Cu2P3S3 (Ibam, no. 72), 300 K by ML-DFT (r2SCAN) → isotopically pure lattice thermal conductivity 2.50 W/(m K)